tetragonal La₂ZnTi₂O₈ in #115 / ML-r²SCAN / hole-polaron binding energy E_b: 305 meV
orthorhombic La₂ZnZrO₆ in #36 / ML-r²SCAN / hole-polaron binding energy E_b: 281 meV
orthorhombic Sr₂Ge₂MoPbO₁₁ in #63 / ML-r²SCAN / hole-polaron binding energy E_b: 289 meV
rhombohedral SbScO₃ in #161 / ML-r²SCAN / hole-polaron binding energy E_b: 272 meV